Q: What does ML-DFT-r2SCAN give for Pt3Ni8CoGa3Sr3 in No. 2?
A: The daylight transmission at 10 nm thickness is 26.5 %.

Q: What does ML-DFT-r2SCAN give for W3TiIr4 in I41md?
A: The daylight transmission at 10 nm thickness is 13.7 %.

Task: estimate the ML-DFT-r2SCAN result for Sn4Zn3IrCa2 in No. 115.
Answer: daylight transmission at 10 nm thickness 25.2 %

Task: estimate the ML-DFT-r2SCAN result for NiCuZn5TiLa in No. 65.
Answer: daylight transmission at 10 nm thickness 21.7 %